Eu₂MgNiH₈I₂ (space group P2₁/c, no. 14) by ML-r2SCAN and HSE06 -> electronic polarisability 25.4 Å³ per formula unit
Cs₂MnO₂ (space group Ibam, no. 72) by ML-r2SCAN+rVV10 and HSE06 -> electronic polarisability 12.8 Å³ per formula unit
RaSe3S4 (space group P3) by ML-r2SCAN and r2SCAN+rVV10 -> electronic polarisability 34.5 Å³ per formula unit
yttrium oxyorthogermanate (space group C2/c, no. 15) by ML-r2SCAN -> electronic polarisability 12.1 Å³ per formula unit
K₂BaMo₂O₈ (space group R-3m, no. 166) by ML-r2SCAN -> electronic polarisability 20.6 Å³ per formula unit
La₂(CN₂)₃ (space group R-3c, no. 167) by ML-r2SCAN -> electronic polarisability 21.6 Å³ per formula unit
Th₂Ta₂O₉ (space group C222₁, no. 20) by ML-r2SCAN -> electronic polarisability 23.5 Å³ per formula unit
strontium metavanadate (space group P-62m, no. 189) by ML-r2SCAN -> electronic polarisability 14.7 Å³ per formula unit
RbPdGaO4 (space group Imma) by ML-HSE06 -> electronic polarisability 12.8 Å³ per formula unit
Ba₂PO₃Ta (space group Pnma, no. 62) by ML-r2SCAN -> electronic polarisability 21.5 Å³ per formula unit
C3H4N6O (space group P21/c) by ML-HSE06 -> electronic polarisability 13.1 Å³ per formula unit
RaNb₂O₆ (space group C222₁, no. 20) by ML-HSE06 -> electronic polarisability 16.9 Å³ per formula unit
K3MoO3N (space group P-3) by ML-HSE06 -> electronic polarisability 13.7 Å³ per formula unit
RaWTeO₅F₂ (space group P2₁/c, no. 14) by ML-HSE06 -> electronic polarisability 16.8 Å³ per formula unit
GdBi₂O₄F (space group P4/mmm, no. 123) by ML-r2SCAN and PBEsol -> electronic polarisability 18.5 Å³ per formula unit
Nd₄Cs₂O₇ (space group C2/m, no. 12) by ML-r2SCAN -> electronic polarisability 30.1 Å³ per formula unit
SrNi₂O₃ (space group Cmmm, no. 65) by ML-r2SCAN and HSE06 -> electronic polarisability 9.3 Å³ per formula unit
Be₅ZnN₄ (space group Pmmn, no. 59) by ML-HSE06 -> electronic polarisability 10.3 Å³ per formula unit
SrB₂C₂ (space group I4/mcm, no. 140) by ML-HSE06 -> electronic polarisability 11.1 Å³ per formula unit
Ca8Al8As7PO40 (space group P-1) by ML-HSE06 -> electronic polarisability 44.4 Å³ per formula unit
rubidium gadolinium bis(molybdate) (space group P2/c, no. 13) by ML-r2SCAN and HSE06 -> electronic polarisability 19.6 Å³ per formula unit
Na₂UTeO₇ (space group Ama2, no. 40) by ML-HSE06 -> electronic polarisability 15.9 Å³ per formula unit
Pb₂MnMo₂O₈(OH) (space group P2₁/m, no. 11) by ML-HSE06 -> electronic polarisability 27.2 Å³ per formula unit
osmium disilicide (space group Cmce, no. 64) by ML-HSE06 -> electronic polarisability 8.6 Å³ per formula unit